Machine-learning estimates, not calculations

Ta(110) on B-ended NbB2(0001) (aluminium diboride structure) by ML-predicted r2SCAN+rVV10 (remark: this method has passed no lab check, and failed one on pairs that react) => work of separation 6.62 J/m²
Pmmn RuB2(001) on Pnma SrZnO2(001) by ML-predicted r2SCAN+rVV10 (remark: this method failed a lab check: work of separation) => work of separation 1.76 J/m²
Pnma LaFeO3(100) on F-43m ZnSe(110) by ML-predicted r2SCAN+rVV10 => work of separation 1.21 J/m²
P6/mmm NbAu2(10-10) on P63/mmc Ti(0001) by ML-predicted r2SCAN+rVV10 => work of separation 4.65 J/m²